Estimated by a model fitted to DFT

Calculations on tetragonal Ag2ZnSnS4(110) covered by monoclinic NbAs2(20-1) with estimated r2SCAN+rVV10 (remark: this method failed a lab check: work of separation) yield an ideal work of separation of 0.73 J m⁻².
Calculations on tetragonal Pd4S(001) covered by cubic SrMg(111) with estimated r2SCAN+rVV10 yield an ideal work of separation of 3.36 J m⁻².
Calculations on tetragonal CoPt(001) covered by tetragonal VNi3(001) with estimated r2SCAN+rVV10 yield an ideal work of separation of 5.26 J m⁻².
Calculations on Fm-3m Al(100) on R-3m KNdS2(0001) with estimated r2SCAN+rVV10 (remark: this method failed a lab check: work of separation) yield an ideal work of separation of 0.27 J m⁻².
With estimated r2SCAN+rVV10, we obtain for tetragonal FeF2(001) covered by orthorhombic PbCl2(100) an ideal work of separation of 0.66 J m⁻².
With estimated r2SCAN+rVV10, we obtain for cubic Cu2O(110) covered by tetragonal ZnIn2Te4(100) an ideal work of separation of 0.75 J m⁻².
Calculations on Ag(001)/Ti-terminated Ti2SnC(0001) with estimated r2SCAN+rVV10 (remark: this method has passed no lab check, and failed one on pairs that react) yield an ideal work of separation of 3.38 J m⁻².
With estimated r2SCAN+rVV10, we obtain for Cr(110) on GeO2(100) (rutile structure) (remark: this method failed a lab check: a work of adhesion's change between two substrates) an ideal work of separation of 3.62 J m⁻².
Calculations on orthorhombic LaRhO3(001) covered by tetragonal YSi2(001) with estimated r2SCAN+rVV10 (remark: this method failed a lab check: work of separation) yield an ideal work of separation of 2.55 J m⁻².
With estimated r2SCAN+rVV10, we obtain for rhombohedral RbNdSe2(10-14) covered by tetragonal IrO2(110) (remark: this method failed a lab check: work of separation) an ideal work of separation of 1.38 J m⁻².
Calculations on Pnma IrSi(101) on P41212 SiO2(101) with estimated r2SCAN+rVV10 (remark: this method failed a lab check: work of separation) yield an ideal work of separation of 2.41 J m⁻².
With estimated r2SCAN+rVV10, we obtain for orthorhombic PdSe2(001) covered by tetragonal AgIn5Se8(001) an ideal work of separation of 0.39 J m⁻².
Calculations on F-43m ScPdSb(110) on Pnnm RuSb2(110) with estimated r2SCAN+rVV10 yield an ideal work of separation of 1.62 J m⁻².
With estimated r2SCAN+rVV10, we obtain for hexagonal NbSe2(0001) covered by hexagonal Ni3N(10-11) an ideal work of separation of 2.25 J m⁻².
With estimated r2SCAN+rVV10, we obtain for hexagonal BaAg5(10-10) covered by tetragonal Sn(100) an ideal work of separation of 1.33 J m⁻².
Calculations on cubic SrPd2(100) covered by cubic YPd3(100) with estimated r2SCAN+rVV10 yield an ideal work of separation of 2.84 J m⁻².
With estimated r2SCAN+rVV10, we obtain for P-62m TaN(10-11) on Im-3m Na(110) an ideal work of separation of 1.28 J m⁻².
Calculations on trigonal MgBr2(0001) covered by InSe(0001) (P63/mmc) with estimated r2SCAN+rVV10 yield an ideal work of separation of 0.17 J m⁻².
With estimated r2SCAN+rVV10, we obtain for I-42d SiO2(110) on R-3m RbLuO2(10-14) an ideal work of separation of 1.99 J m⁻².
With estimated r2SCAN+rVV10, we obtain for P63/mmc CuS(0001) on P63/m Sr3GaN3(0001) (remark: this method failed a lab check: work of separation) an ideal work of separation of 1.41 J m⁻².
With estimated r2SCAN+rVV10, we obtain for cubic YNi2(111) covered by tetragonal MoSi2(101) an ideal work of separation of 3.63 J m⁻².
Calculations on orthorhombic MgB4(001) covered by trigonal CaMg2N2(10-11) with estimated r2SCAN+rVV10 yield an ideal work of separation of 2.08 J m⁻².
With estimated r2SCAN+rVV10, we obtain for orthorhombic Y3Ge4(001) covered by orthorhombic Pd7Se4(100) an ideal work of separation of 2.93 J m⁻².
Calculations on cubic YAg(100) covered by orthorhombic Ta3S2(010) with estimated r2SCAN+rVV10 yield an ideal work of separation of 2.36 J m⁻².
Calculations on cubic V3Sn(100) covered by cubic Mo3Si(110) with estimated r2SCAN+rVV10 yield an ideal work of separation of 4.98 J m⁻².
Calculations on P63/mmc AuSn(0001) on R-3c LaAlO3(01-12) with estimated r2SCAN+rVV10 (remark: this method failed a lab check: work of separation) yield an ideal work of separation of 1.28 J m⁻².
With estimated r2SCAN+rVV10, we obtain for Cmcm V2B3(111) on Fm-3m BaF2(111) (remark: this method failed a lab check: work of separation) an ideal work of separation of 0.75 J m⁻².
Calculations on rhombohedral BiI3(0001) covered by cubic Pt(111) with estimated r2SCAN+rVV10 (remark: this method failed a lab check: work of separation) yield an ideal work of separation of 0.83 J m⁻².
Calculations on monoclinic LaNbO4(110) covered by cubic Li(110) with estimated r2SCAN+rVV10 (remark: this method failed a lab check: work of separation) yield an ideal work of separation of 1.17 J m⁻².
Calculations on trigonal Ta2N(10-10) covered by tetragonal TiAl3(112) with estimated r2SCAN+rVV10 yield an ideal work of separation of 3.82 J m⁻².
With estimated r2SCAN+rVV10, we obtain for cubic Ir(110) covered by tetragonal Zr3Te(100) an ideal work of separation of 5.22 J m⁻².
With estimated r2SCAN+rVV10, we obtain for tetragonal BaWO4(001) covered by tetragonal SrO2(001) an ideal work of separation of 0.46 J m⁻².